Rough figures, taken from calculations and perturbed at random.

Note that the approximate r2SCAN (VASP, relaxed) impurity segregation energy from the bulk for B substituting for Ge in the film of an amorphous Ti0.50(Si,Ge)0.50 contact on Si0.5Ge0.5 (site 1, 5 Ti and 1 Ge neighbors, sample 13) is about -0.3 eV.
In the case of the In4Sn3O12(100)/cubic ZnS(110) interface, the Ec(In4Sn3O12) - Ec(ZnS) from approximate r2SCAN+rVV10 with HSE06 band edges is about -2.6 eV.
System: the In0.25Al0.75As0.4375P0.5625/AlGaAs (Al fraction 0.875) interface grown on GaAs(001); functional: approximate HSE06 with spin–orbit coupling; Ev(In0.25Al0.75As0.4375P0.5625) - Ev(Al0.875Ga0.125As): -0.34 eV.
The impurity segregation energy from the bulk that approximate r2SCAN (VASP, relaxed) assigns to Sn substituting for Si in atomic plane 3 of the interface between amorphous Ti0.33(Si,Ge)0.67 and Si0.5Ge0.5 (site 2, coordinated by 1 Ge and 3 Si, sample 4) is about -0.37 eV.
For the Rh(110)/single-layer MoS2 contact, the unrelaxed separation energy per unit area at the approximate r2SCAN+rVV10 level of theory is 1.6 J/m2.
For As for Ge in plane 5 (site 3, with 3 Ge and 1 Si as neighbours) at a contact of amorphous Ti0.50(Si,Ge)0.50 on Si0.5Ge0.5, sample 9, the approximate HSE06 with spin–orbit coupling change in n-type Schottky barrier height is about -0.84 eV.
Note on Na on Cd's site next to P on Te's site in zinc-blende CdTe (F-43m) (remark: the host may rearrange around Na_Cd–P_Te(+2); the host may rearrange around Na_Cd–P_Te(0); a lower state of Na_Cd–P_Te(0) may be missing): ε(0/2+) − Ev with approximate DFT-HSE06 is 0.44 eV.
For Mn migration by the vacancy mechanism in W (Im-3m, bcc, on W's site, paired with a vacancy of W), approximate DFT-r2SCAN gives the monovacancy formation energy as 3.4 eV.
The approximate r2SCAN+rVV10 with HSE06 band edges Schottky barrier height for electrons for BP(110) covered by Co2MnAl(110) (remark: this method failed a lab check: a barrier's change between two metals on one substrate) is 0.7 eV.
With approximate HSE06 with spin–orbit coupling, the Ev(InP) - Ev(In0.625Ga0.375As0.5P0.5) for the InP/In0.625Ga0.375As0.5P0.5 interface grown on InP(001) is -0.2 eV.
[approximate HSE06 with spin–orbit coupling] The impurity segregation energy from the bulk for an amorphous Ti0.62(Si,Ge)0.38 contact to Si0.5Ge0.5 with P replacing Ge at film site 7 (neighbors: 8 Ti + 1 Si, sample 1) is -2.09 eV.
